# Properties predicted by machine learning for materials that may not exist (not first-principles results)

Crystal, Symmetry, Method, Predicted bandgap energy [eV]
Ca2Cu(AsO4)2, C2/m, ML-hybrid DFT (HSE06), 4.21
Sc7GaO12, R-3, ML-hybrid DFT (HSE06), 6.14
Hf3SnO8, Pmmm, ML-DD-r2SCANH with spin-orbit coupling, 5.36
V2BS2, P21/m, ML-hybrid DFT (HSE06), 0.00
Ni(InF4)2, C2/c, ML-hybrid DFT (HSE06), 4.67
Ti23Ga2Hg7N15, P-1, ML-hybrid DFT (HSE06), 0.00
Ca2La4ZrAlBr3F3, P4/mmm, ML-hybrid DFT (HSE06), 0.00
BaGeS2, Pnma, ML-hybrid DFT (HSE06), 2.20
(C4N4S4I2)(PF6), C2/c, ML-hybrid DFT (HSE06), 0.81
PtNbSe2, P2_1/c, ML-hybrid DFT (HSE06), 0.00
La2SnTe5, Pbam, ML-hybrid DFT (HSE06), 0.00
ordered K0.75Li0.25Mo0.75W0.25O2, P6_3, ML-hybrid DFT (HSE06), 2.46
LiTaH3, Pm-3m, ML-hybrid DFT (HSE06), 0.00
Zr4O6(OH)4·H2O, C2/c, ML-hybrid DFT (HSE06), 5.61
Al4InSnBi3O13, R3, ML-G0W0 with spin-orbit coupling, 3.71
SrYCuSe3, P3m1, ML-hybrid DFT (HSE06), 1.76
MgSnO2(OH)2, Pm, ML-hybrid DFT (HSE06), 4.50
La4ZrI3, R-3m, ML-hybrid DFT (HSE06), 0.00
NaMg26Se26At, R3m, ML-HSEsol, 3.00
ScAsF6, P-1, ML-GW (G0W0 from r2SCAN), 8.18
Rb5Lu4NpSi2O15, C2/m, ML-hybrid DFT (HSE06), 3.11
La7HfAl7SnO11, P-43m, ML-hybrid DFT (HSE06), 0.00
Li8Te2O9, P-1, ML-hybrid DFT (HSE06), 4.05
Ge(BF4)2, C2/m, ML-hybrid DFT (HSE06), 6.99